Compound & Symmetry & Case & Method & Remark & Result \\
\hline
amorphous Ta43Si31Sr26 oxynitride with 50% N & - & - & ML-r²SCAN+rVV10 & a learned potential made the glass & formation energy E_f -2.2 eV/atom \\
orthorhombic AgHg2BS4 & Pmn21 & Hg-site La (La_Hg), Δμ at the growth limit of lowest defect ΔHf & ML-r²SCAN with HSE06 band edges & further charges may be stable & defect formation enthalpy with the Fermi energy at midgap 0.9 eV \\
orthorhombic Y3ScO6 & Cmc21 & vacant Y site (Va_Y) & ML-r²SCAN with HSE06 band edges & further charges may be stable & charge-state transition level (1+/0) referenced to the VBM 1.0 eV \\
monoclinic Ag3(AsF6)Br2 & C2/m & - & ML-HSE06 & - & predicted band-gap energy 3.0 eV \\
K2NiWO2(PO4)2 & P41212 & - & ML-r²SCAN+U & without LO-TO splitting & maximum zone-center phonon frequency (no LO-TO splitting) 1168 1/cm \\
amorphous Si0.53Al0.19Y0.18Zr0.1OxNy (N/(N+O) = 0.44) & - & - & ML-r2SCAN & a learned potential made the glass & ε(0) 11 \\
tetragonal LaY2Ag & P4mm & - & ML-r2SCAN & - & heat of formation -0.1 eV/atom \\
orthorhombic Mg4Ni3Zn & Pmm2 & - & ML-r2SCAN & - & B0 78 GPa \\
monolayer antimonene on an Ir(100) electrode & - & - & ML-r²SCAN+rVV10 with HSE06 band edges & this method failed a lab check & n-type Schottky barrier 1.0 eV \\
CuAl2O2 & I4/mmm & (102) surface & ML-r2SCAN & - & E_vac − EF 4.2 eV \\
Bi2Ge2O7 & R-3 & neutral O vacancy, O-rich & ML-r2SCAN & - & energy of formation 3.4 eV \\
La2SeO6 & P212121 & (010) surface & an ML model of the study of adsorption in HSE06 (starting from r²SCAN's structures) & - & H adsorption energy (HSE06) -0.1 eV \\
trigonal Mg3Sr2Nb4O15 & P-3m1 & (01-11) facet & ML-r2SCAN & - & ionization energy 6.2 eV \\
tetragonal Sr2MgZn4In3 & P-4m2 & - & ML-r2SCAN & - & heat of formation -0.3 eV/atom \\
bilayer CoAsS4 & - & - & ML-r²SCAN+rVV10 & this method failed a lab check & ideal work of separation 0.29 J/m2 \\
amorphous SiO2/HfO2 with a mixed-oxide dipole layer (75% Sr, 25% Nb) & - & - & ML-r2SCAN & a learned potential made the glass; this method failed a lab check; the HfO2 is largely crystalline & shift in threshold voltage -0.96 V \\
Li2Zr3Pd2AuIn3 & Imm2 & - & ML-HSEsol & - & electronic dielectric constant 19 \\
monoclinic Nb14ZnSiNi7O45 & P21 & - & ML-r²SCAN+rVV10 & - & B0 182 GPa \\
orthorhombic CaHfO3 & Cmcm & (0 1 0) facet, from the bulk band edges & ML-r2SCAN & - & ionization energy 5.0 eV \\
tetragonal La2ZnTi3O10 & I-4m2 & - & ML-G0W0 with spin-orbit coupling & - & predicted band-gap energy 3.8 eV \\
hexagonal WB3 & P63/mmc & - & ML-r2SCAN & - & free-carrier plasma frequency 3.1 eV \\
VIr3/GaP(110) & - & - & ML-r2SCAN & - & interfacial energy 1.0 J/m2 \\
crystalline Ti3AlN4 on an a-ZrO2 substrate & - & - & ML-r2SCAN & a learned potential made the glass & rigid work of separation 2.2 J/m2 \\
cubic BaO(100)/tetragonal CuGaS2(110) & - & - & ML-r²SCAN+rVV10 & this method failed a lab check & work of separation W_sep 0.8 J/m2 \\